ML-r2SCAN predicts that Rb3Li9Ge3W2O18 (space group C2) has a hole mass of 10.4 m_e.

ML-r²SCAN with HSE06 band edges gives a Hf dopant on a Mg site in MgSiAsN (space group Cc) (remark: further charges may be stable) a transition level above valence band (+1/0) of 2.11 eV.

ML-r²SCAN with HSE06's shift predicts that amorphous hafnium yttrium oxide (Hf0.53Y0.47O1.765) (remark: a learned potential made the glass; this method failed a lab check) has a predicted Tauc gap of 5.49 eV.

ML-r2SCAN gives Pd6Sr2Tl3 (space group I4/mmm) an energy of formation of -0.43 eV/atom.

ML-r²SCAN+U and HSE06 predicts that Mo4Lu2O15 (space group P-1) has a static permittivity of 10.2.

ML-RPBE gives ZrCa2N2 (0001) (space group P-3m1) an adsorption energy of N by RPBE of -0.47 eV.

ML-r2SCAN gives the (10-12) surface of BaGeV2O8 (space group P-3m1) (from the bulk band edges) an ionization energy of 7.97 eV.

ML-r2SCAN predicts that Bi6Mg2Ca4Te9O6 (space group P21/c) has a hole mass of 0.322 m_e.

ML-r²SCAN+rVV10 gives cubic BN(110) covered by trigonal Ti6O(0001) (remark: this method failed a lab check) a work of separation of 3.70 J/m².

ML-r²SCAN with HSE06 band edges predicts that a Mo dopant on an As site in bismuth arsenate (BiAsO4) (space group P3121) (optimal growth conditions for forming the defect) (remark: further charges may be stable) has a formation energy with Fermi level in mid gap of 0.01 eV.

an ML model of the study of a defect (r²SCAN, against HSE06's band edges) gives an Al interstitial in lutetium niobate (LuNbO4) (space group C2/c) (remark: further charges may be stable) a defect's formation energy in mid-gap, under the growth that favours it of -0.24 eV.

ML-r²SCAN+U+rVV10 predicts that cobalt antimonate (CoSb2O6) (space group P42/m) has a bulk modulus of 180 GPa.

ML-r²SCAN+rVV10 gives Ba3Na5KS6 (space group P21/m) an energy of formation of -1.77 eV/atom.

ML-r2SCAN gives the (001) surface of Mn5Ge2P (space group I4/mcm) a surface energy of 1.13 J/m2.

ML-HSE06, on the structure from r²SCAN predicts that Mg2Cr2O7 (space group C2/m) has an electronic permittivity of 4.39.

an ML model of a learned potential predicts that a-As-Te-Sb (35 at.% Te and 12 at.% Sb, balance As) has a density of 5.41 g/cm³.